Estimates for ideal, clean interfaces

formula & functional & remark & W$_{sep}$ [J m-2] \\
\hline
Y$_2$Si$_2$O$_7$ (010)/RbCaF$_3$ (100) & surrogate r2SCAN+rVV10 & - & 1.4 \\
Pm-3m Sc3InN(110) on I-42d AgAlTe2(101) & surrogate r2SCAN+rVV10 & this method failed a lab check: work of separation & 1.83 \\
TiRu (111)/Hf (0001) & surrogate r2SCAN+rVV10 & - & 4.85 \\
Pt(111) on Mg-ended MgB2(0001) (aluminium diboride structure) & surrogate r2SCAN+rVV10 & this method has passed no lab check, and failed one on pairs that react & 4.27 \\
LaH$_2$ (110)/Ag (111) & surrogate r2SCAN+rVV10 & - & 1.34 \\
LaZn (110)/Nb$_3$Au (110) & surrogate r2SCAN+rVV10 & - & 3.12 \\
Er$_2$O$_2$Se (0001)/ZnTiO$_3$ (0001) & surrogate r2SCAN+rVV10 & - & 1.11 \\
P21/m Ir4Si5(001) on P4/mmm K2PtCl4(201) & surrogate r2SCAN+rVV10 & this method failed a lab check: work of separation & 0.73 \\